The following values are all machine-learning estimates of the named functional's results, rather than calculations or measurements. Some random noise has been added.

ML-estimated r2SCAN best-site segregation energy for a single In atom replacing Si at the interface of Si(001) with an overlayer of TaGe2 (remark: an idealized interface): -1.4 eV.
For substitutional In on the Si site in the interfacial region of amorphous AlO1.29N0.14/Si(001) (remark: an idealized interface; a learned potential made the glass), the interfacial segregation energy (energy at the preferred interface site, taking the semiconductor interior as zero) at the ML-estimated r2SCAN level of theory is -0.2 eV.
With exchange and correlation described by ML-estimated r2SCAN, the segregation energy for an extra O atom between lattice sites at the boundary between Si(111) and a film of LaOs2 (relaxed from COD 1537874) (remark: an idealized interface) is -2.34 eV.
For the interface segregation energy of the O_i defect at the plane of contact between YSb and Ge(001) (remark: an idealized interface), ML-estimated r2SCAN yields about -2.2 eV.
For Ge on a host lattice site placed at the Yb (fcc)-on-Si(110) interface (remark: an idealized interface), the segregation energy (final minus initial energy as the dopant leaves the semiconductor interior for the best interface site) expected from ML-estimated r2SCAN is about -0.3 eV.
We consider an interface between Yb3Ge5 (AlB2 type with ordered vacancies) and Si(111) containing one Nb atom in an interstitial position (remark: an idealized interface), for which the ML-estimated r2SCAN segregation energy (final minus initial energy as the dopant leaves the semiconductor interior for the best interface site) is -0.6 eV.
The short answer is that the ML-estimated r2SCAN best-site segregation energy for the ScSi (CrB type)/Ge(110) heterointerface hosting a single H interstitial (remark: an idealized interface) is -2.0 eV.
